glassy (HfO2)0.66(PbO)0.17(SiO2)0.09(TiO2)0.08
functional: ML-r2SCAN+rVV10
remark: a learned potential made the glass
energy of formation ΔEf: -3.33 eV atom⁻¹

tetragonal Nb1 O5 Ta1 in P4/n, tetragonal
functional: ML-hybrid DFT (HSE06)
high-frequency relative permittivity: 4.27

glassy (SiO2)0.74(WO3)0.15(SrO)0.11
functional: ML-r2SCAN+rVV10
remark: a learned potential made the glass
modulus of elasticity: 54 GPa

graphite/monolayer α-In2Se3 (octahedral In down)
functional: ML-r2SCAN+rVV10
unrelaxed separation energy per unit area: 0.32 J/m^2